Estimated by a model fitted to DFT

formula, space group, case, functional, remark, result
CuAu-I ordered InGaAs2, -, "Li_Ga substitution next to tellurium on the arsenic site, an ordered alloy", surrogate HSE06, -, binding energy (positive if they attract) (Li_Ga(-2) + Te_As(+1) → Li_Ga–Te_As(-1)) 0.93 eV
hexagonal GaN, -, Si substituting for Ga with the Ti_Ga substitutional defect as its nearest neighbour, estimated HSE06, -, binding energy of the pair in charge state +1 0.08 eV
rutile GeO2, -, Ga in place of one Ge atom next to Te substituting for O, ML-predicted HSE06, -, binding energy evaluated at the conduction band's bottom 0.16 eV
cubic diamond (C), -, Li_i interstitial beside a Be_i interstitial, ML-estimated HSE06, shallow levels aren't counted, +2/+1 thermodynamic level (from VBM) 1.61 eV
3C-SiC, F-43m, O interstitial beside Cd substituting for C, ML-estimated HSE06, shallow levels aren't counted, transition level above valence band (-1/-2) 2.17 eV
w-AlN, -, one Co atom in an interstitial position paired with a single Co interstitial at nearest-neighbour distance, surrogate HSE06, shallow levels aren't counted, transition level below conduction band (+1/0) 1.34 eV
zinc-blende InP, F-43m, Lu-on-In substitution and one As atom in place of a host In atom side by side, ML-estimated HSE06, shallow levels aren't counted, (+1/0) level measured from the valence band maximum 0.84 eV
α-quartz SiO2, -, single O interstitial in the first coordination shell of N on the O sublattice, surrogate HSE06, -, reaction energy gain for N_O(-1) + O_i(0) → N_O–O_i(-1) 1.98 eV